# Estimates from a network trained on simulations for known or invented materials (not simulated directly)

When Br<sub>8</sub>Cr<sub>8</sub>Ge<sub>7</sub>Mg (P-3m1, trigonal) is calculated with ML-optB86b-vdW, the DOS(E<sub>F</sub>) is 0.240 per eV per atom.